Surrogate-model predictions

ML-estimated HSE06 gives Na on Ga's site next to W on In's site in crystalline InGaZnO4, with Ga and Zn ordered in rows (remark: shallow levels aren't counted) a location of ε(+2/+1) above the valence band edge of 0.19 eV. surrogate HSE06 gives the F_i-K_i complex in polar orthorhombic HfO2 (remark: shallow levels aren't counted) a E(0/-2) − E_VBM of 5.76 eV. estimated HSE06 predicts that interstitial oxygen beside strontium substituting for aluminum in α-Al2O3 (remark: shallow levels aren't counted) has a transition level above valence band (-1/-3) of 4.65 eV. ML-estimated HSE06 predicts that the nearest-neighbour pair of an extra N atom between lattice sites and Cl on the O sublattice in monoclinic ZrO2 (remark: shallow levels aren't counted) has a transition level above valence band (+4/+3) of 1.12 eV. surrogate HSE06 predicts that a Cl atom at an interstitial site beside substitutional C on the O sublattice in HfSiO4 [I41/amd] (remark: shallow levels aren't counted) has a +3/+1 charge-state transition energy above the VBM of 2.64 eV. ML-estimated HSE06 gives Na on La's site next to Sc on Al's site in rhombohedral perovskite LaAlO3 (remark: shallow levels aren't counted) a thermodynamic -1/-2 level above the valence band of 0.67 eV. ML-HSE06 gives a C_i interstitial paired with an extra, interstitial Na atom in 4H-SiC (remark: shallow levels aren't counted) a (+2/+1) level measured from the valence band maximum of 0.88 eV. surrogate HSE06 predicts that the K_Cd-W_Cd complex in zinc-blende CdTe (remark: shallow levels aren't counted) has a position of the +1/0 level above the VBM of 0.93 eV. ML-HSE06 predicts that a Ga atom occupying a P site paired with N on the P site in zinc-blende InP [F-43m] (remark: shallow levels aren't counted) has a +4/+2 charge-state transition energy above the VBM of 0.03 eV. ML-estimated HSE06 gives Al substituting for Si paired with a Lu atom occupying a Si site in α-quartz SiO2 (remark: shallow levels aren't counted) a transition level above valence band (0/-1) of 1.76 eV. ML-estimated HSE06 gives the nearest-neighbour configuration of one Na atom in place of a host Ca atom and Si at a site normally held by Ca in fluorite CaF2 (remark: shallow levels aren't counted) a E(+2/+1) − E_VBM of 0.75 eV. ML-HSE06 predicts that a Cl_N substitution paired with a sulfur atom occupying a nitrogen site in wurtzite GaN [P63mc] (remark: shallow levels aren't counted) has a E(+3/+1) − E_VBM of 2.62 eV. ML-estimated HSE06 gives O at a site normally held by As in the first coordination shell of As occupying one B site in zinc-blende BAs (remark: shallow levels aren't counted) a 0/-1 ionization level above the VBM of 1.52 eV. surrogate HSE06 gives a complex of Hf substituting for W and a S vacancy in bulk 2H-WS2 (remark: shallow levels aren't counted) a 0/-1 thermodynamic level (from VBM) of 0.13 eV. surrogate HSE06 gives a defect pair of Sn-site Re and vanadium at an interstitial site in α-tin(II) oxide (remark: shallow levels aren't counted) a transition level above valence band (+3/+2) of 0.08 eV. estimated HSE06 gives the nearest-neighbour pair of Hf at a site normally held by Ga and interstitial Ni in monoclinic Ga2O3 (remark: shallow levels aren't counted) a transition level above valence band (+3/+2) of 2.04 eV. ML-estimated HSE06 predicts that a N atom at an interstitial site beside substitutional F on the Se sublattice in bulk 2H-WSe2 (remark: shallow levels aren't counted) has a ε(+2/+1) above the valence band maximum of 0.09 eV. ML-predicted HSE06 predicts that nitrogen in place of one silicon atom beside boron on the silicon site in β-Si3N4 (remark: shallow levels aren't counted) has a transition level above valence band (-3/-4) of 4.71 eV. ML-predicted HSE06 predicts that Ge replacing a Mo atom beside a Ga atom occupying a S site in molybdenite (MoS2) [P63/mmc] (remark: shallow levels aren't counted) has a transition level for 0/-1 relative to the VBM of 0.31 eV. estimated HSE06 predicts that a Ni_i interstitial beside As at a N site in w-AlN (remark: shallow levels aren't counted) has a +3/+2 level, VBM-referenced of 0.2 eV. estimated HSE06 gives the Mg_Hf-Be_i pair in HfZrO4 [Pc] (an ordered alloy) (remark: shallow levels aren't counted) a transition level above valence band (+2/0) of 0.68 eV. ML-HSE06 predicts that the B_Mg-Cl_O pair in rock-salt MgO (remark: shallow levels aren't counted) has a +1/0 level, VBM-referenced of 5.55 eV. ML-estimated HSE06 gives substitutional Bi on the Si sublattice paired with Pd replacing a Si atom in silicon (remark: shallow levels aren't counted) a transition level above valence band (0/-1) of 0.88 eV. surrogate HSE06 predicts that one Y atom in place of a host Ga atom with one Na atom in place of a host Ga atom as its nearest neighbour in zinc-blende GaAs [F-43m] (remark: shallow levels aren't counted) has a thermodynamic -1/-2 level above the valence band of 0.36 eV.